compound; space group; method; result
W15Mo16Rh; F-43m; ML-DFT (r2SCAN); plasma frequency 5.22 eV
Zr2NbTe2; P4/mbm; ML-DFT (r2SCAN); plasma energy in r2SCAN 2.94 eV
Zr₂W₃B₃; Cmcm, no. 63; ML-DFT (r2SCAN); plasma frequency 3.44 eV
Cu2Ag4TeSeS8; I4/mmm; ML-DFT (r2SCAN); plasma frequency 2.50 eV
Y₆RhAs₂; P6̄2m, no. 189; ML-r2SCAN+rVV10; plasma frequency 1.92 eV
gold(I) phosphide; Pmmn, no. 59; ML-DFT (r2SCAN); plasma frequency 4.08 eV
YBi₂Sn₂; I4/mmm, no. 139; ML-DFT (r2SCAN); plasma frequency 5.45 eV
Zn₃Hf₃Os₄Ir₂; Pmm2, no. 25; ML-DFT (r2SCAN); plasma energy in r2SCAN 4.16 eV